Compound & Space group & Method & Negative of the ratio of the real to the imaginary part of the permittivity at 633 nm \\
\hline
Ta6W5Rh & Immm & ML-r2SCAN+rVV10 & 0.14 \\
Y2Ag5 & Ibam & ML-r²SCAN & 0.62 \\
Ca2RhCu2 & C2/m & ML-r²SCAN & 0.16 \\
Au8PtGa2 & C2/m & ML-r²SCAN & 0.83 \\